All results below come from a machine-learned surrogate that estimates what the named method would give; none is a calculation or measurement. Some random noise has been added.

Density functional theory with surrogate HSE06 hybrid DFT puts the E$_b$ for neutral defects (positive = bound) for the Cl$_{\mathrm{i}}$–Au$_{\mathrm{i}}$ pair in aluminium nitride at 1.40 eV.
Note on tin occupying one Si site placed at the a-Zr0.9Y0.1O1.95-on-Si(100) interface (remark: an idealized interface; a learned potential made the glass): minimum segregation energy (interface minus semiconductor interior, at the most favourable site) with surrogate r2SCAN meta-GGA is -0.4 eV.
Surrogate r²SCAN+rVV10 relaxed work of separation for Bi(0001) bonded to NiSi(111) with chlorine at a dose of 1.2e15 cm^-2 in between (remark: this method has passed no lab check, and failed one on pairs that react): 1.1 J m⁻².
Q: What is the surrogate r2SCAN meta-GGA dopant segregation energy (best interface site relative to the semiconductor interior, negative if the interface is preferred) for a single scandium interstitial at the interface of Si(100) with an overlayer of a-La2O3 (remark: an idealized interface; a learned potential made the glass)? A: -1.24 eV.
In surrogate r2SCAN meta-GGA, the relaxed film-substrate work of separation associated with Sb(0001)/Ta2O5(100) with a sheet density of 9.4e14 carbon atoms per cm² between film and substrate (remark: not checked against measurements) is about 0.1 J m⁻².
The surrogate r²SCAN+rVV10 value of the relaxed work of separation (impurity left on the energetically preferred surface) for an overlayer of Rh(111) on O-terminated PdCoO2(0001) with 6.3 atoms/nm² of chlorine at the buried interface (remark: this method has passed no lab check, and failed one on pairs that react) is 0.5 J m⁻².
Question: For NbB(111) covered first with nitrogen at a dose of 4.9e14 cm^-2 and then with RuAl(110) (remark: this method has passed no lab check, and failed one on pairs that react), what is the interfacial work of separation in surrogate r²SCAN+rVV10? Answer: 3.4 J m⁻².
In the case of the complex formed when a single silver interstitial joins a complex of one vacancy and two Ge on adjoining lattice sites in diamond cubic Si (remark: all defects neutral), the incremental interstitial binding energy from surrogate HSE06 hybrid DFT is about 4.3 eV.
The entry for a vacancy of Ga next to Bi on Ga's site in InGaZnO4 (P2/m, an ordered alloy) records the surrogate HSE06 hybrid DFT binding energy (positive if they attract) (between neutral defects) as 4.1 eV.
The predicted binding energy (positive if bound) for neutral pair from neutral constituents for the Mo–H complex (Mo_Si–H_Si) in diamond cubic Si (#227), using surrogate HSE06 hybrid DFT, is 2.4 eV.
Going by surrogate r2SCAN meta-GGA, the segregation energy (best interface site versus semiconductor bulk, negative values favour pile-up) for the platinum interstitial at the interface of V3Ge on SiGe(110) (remark: an idealized interface) should be -2.2 eV.
For the impurity-modified work of separation of an interface holding 1/2 ML of magnesium between RuAl(110) and MoB2(10-14) (remark: not checked against measurements), surrogate r2SCAN meta-GGA yields 2.24 J m⁻².
